| compound | symmetry | system | method | remark | result |
|---|---|---|---|---|---|
| monolayer ZrS3 on Mg(0001) | - | - | ML-r²SCAN+rVV10 | - | work of adhesion W_adh for rigid separation 2.63 J/m² |
| amorphous Ge27As8Te54Se11 | - | - | an ML model of a learned potential | - | ρ_mass 5.09 g/cm³ |
| Ag2HfSn | P4/mmm | (113) surface | ML-DFT-r2SCAN | - | electron work function 4.21 eV |
| CsLa3Te5 | P213 | - | ML-DFT-HSE06 | - | estimated band gap Eg 1.99 eV |
| calcium hafnium iron fluoride Ca3Hf8FeF40 | Cm, no. 8 | - | ML-PBE0 | - | estimated band gap Eg 5.40 eV |
| amorphous Y82Hf16Sr2 oxide | - | - | ML-r²SCAN+rVV10 | a learned potential made the glass | Young's modulus 116 GPa |
| YPb3 on CdS(0001) | - | - | ML-r²SCAN with HSE06 band edges | this method failed a lab check | barrier height ΦBn -0.22 eV |
| junction between In0.25Ga0.75As0.125Sb0.875 and gallium antimonide on GaSb(110) | - | - | ML-HSE06 + SOC | this method failed a lab check | band offset VBM(In0.25Ga0.75As0.125Sb0.875) − VBM(GaSb) 0.00 eV |